## In0.625Ga0.375As0.875Sb0.125/AlP0.5Sb0.5, (001) orientation, at the in-plane lattice constant of In0.125Al0.875As
ML-HSE06 + spin-orbit coupling results
remark: this method failed a lab check
hole barrier from the first layer into the second: 0.40 eV

## In0.125Ga0.875As/AlAs0.8125Sb0.1875, (001) orientation, at the in-plane lattice constant of AlAs0.8125Sb0.1875
ML-HSE06 + spin-orbit coupling results
remark: this method failed a lab check
hole barrier from the first layer into the second: 0.32 eV

## In0.25Al0.75As/In0.5625Al0.4375Sb, (110) orientation, at the in-plane lattice constant of GaAs
ML-HSE06 + spin-orbit coupling results
remark: this method failed a lab check
hole barrier from the first layer into the second: -1.45 eV

## Al0.6875Ga0.3125As0.3125P0.6875/GaAs on AlAs0.4375P0.5625(001)
ML-HSE06 + spin-orbit coupling results
remark: this method failed a lab check
hole barrier from the first layer into the second: -0.80 eV

## In0.8125Al0.1875As0.4375P0.5625/GaP0.625Sb0.375, (001) orientation, at the in-plane lattice constant of AlAs0.4375Sb0.5625
ML-HSE06 + spin-orbit coupling results
remark: this method failed a lab check
hole barrier from the first layer into the second: -0.61 eV

## Al0.25Ga0.75As0.1875Sb0.8125/In0.4375Ga0.5625As0.5Sb0.5, (001) orientation, at the in-plane lattice constant of GaAs0.375Sb0.625
ML-HSE06 + spin-orbit coupling results
remark: this method failed a lab check
hole barrier from the first layer into the second: 0.04 eV

## In0.875Ga0.125As/In0.5Al0.4375Ga0.0625As, (001) orientation, at the in-plane lattice constant of InP
ML-HSE06 + spin-orbit coupling results
remark: this method failed a lab check
hole barrier from the first layer into the second: 0.34 eV

## In0.8125Ga0.1875As/In0.375Ga0.625As on InP(110)
ML-HSE06 + spin-orbit coupling results
remark: this method failed a lab check
hole barrier from the first layer into the second: 0.08 eV

## In0.3125Ga0.6875P/Al0.375Ga0.625As0.5Sb0.5, (001) orientation, at the in-plane lattice constant of GaAs
ML-HSE06 + spin-orbit coupling results
remark: this method failed a lab check
hole barrier from the first layer into the second: -0.89 eV

## In0.9375Ga0.0625As0.125P0.875/InAs0.125P0.875, (001) orientation, at the in-plane lattice constant of InP
ML-HSE06 + spin-orbit coupling results
remark: this method failed a lab check
hole barrier from the first layer into the second: 0.00 eV

## In0.1875Ga0.8125As0.375Sb0.625/Zn0.6875Mg0.3125Te on InAs(001)
ML-HSE06 + spin-orbit coupling results
remark: this method failed a lab check
hole barrier from the first layer into the second: 0.80 eV

## Al0.875Ga0.125As0.875Sb0.125/Al0.5Ga0.5As0.75P0.25, (001) orientation, at the in-plane lattice constant of GaAs
ML-HSE06 + spin-orbit coupling results
remark: this method failed a lab check
hole barrier from the first layer into the second: 0.15 eV

## In0.875Ga0.125As0.625P0.375/InAs, (001) orientation, at the in-plane lattice constant of InP
ML-HSE06 + spin-orbit coupling results
remark: this method failed a lab check
hole barrier from the first layer into the second: -0.23 eV

## In0.375Ga0.625As0.125Sb0.875/InSb, (001) orientation, at the in-plane lattice constant of CdSe
ML-HSE06 + spin-orbit coupling results
remark: this method failed a lab check
hole barrier from the first layer into the second: -0.25 eV

## Mg0.375Zn0.625O/GaP, (0001) orientation, at the in-plane lattice constant of Cd0.25Zn0.75O
ML-HSE06 + spin-orbit coupling results
remark: this method failed a lab check
hole barrier from the first layer into the second: -1.02 eV

## Al0.5Ga0.5As0.8125Sb0.1875/In0.5Ga0.5As on InP(001)
ML-HSE06 + spin-orbit coupling results
remark: this method failed a lab check
hole barrier from the first layer into the second: 0.02 eV

## In0.25Ga0.75N/In0.125Al0.5625Ga0.3125N, (0001) orientation, at the in-plane lattice constant of GaN
ML-HSE06 + spin-orbit coupling results
remark: this method failed a lab check
hole barrier from the first layer into the second: 0.50 eV

## In0.1875Al0.8125P0.75Sb0.25/In0.625Al0.375As, (110) orientation, at the in-plane lattice constant of InP
ML-HSE06 + spin-orbit coupling results
remark: this method failed a lab check
hole barrier from the first layer into the second: -0.04 eV

## In0.9375Ga0.0625As/Cd0.625Mg0.375Se0.0625Te0.9375, (110) orientation, at the in-plane lattice constant of MgSe0.1875Te0.8125
ML-HSE06 + spin-orbit coupling results
remark: this method failed a lab check
hole barrier from the first layer into the second: 0.46 eV

## GaAs0.5625Sb0.4375/Al0.375Ga0.625As0.3125Sb0.6875 on InP(001)
ML-HSE06 + spin-orbit coupling results
remark: this method failed a lab check
hole barrier from the first layer into the second: -0.06 eV

## In0.3125Ga0.6875P/Al0.0625Ga0.9375As0.375P0.625, (001) orientation, at the in-plane lattice constant of GaAs
ML-HSE06 + spin-orbit coupling results
remark: this method failed a lab check
hole barrier from the first layer into the second: -0.20 eV

## Ge/Si0.59375Ge0.40625, (001) orientation, at the in-plane lattice constant of Si0.4375Ge0.5625
ML-HSE06 + spin-orbit coupling results
remark: this method failed a lab check
hole barrier from the first layer into the second: 0.56 eV

## In0.5Ga0.5As/AlSb, (110) orientation, at the in-plane lattice constant of InAs0.5625P0.4375
ML-HSE06 + spin-orbit coupling results
remark: this method failed a lab check
hole barrier from the first layer into the second: -0.30 eV

## GaAs0.8125P0.1875/Zn0.8125Cd0.1875S0.5625Te0.4375, (001) orientation, at the in-plane lattice constant of In0.0625Al0.9375P
ML-HSE06 + spin-orbit coupling results
remark: this method failed a lab check
hole barrier from the first layer into the second: 0.28 eV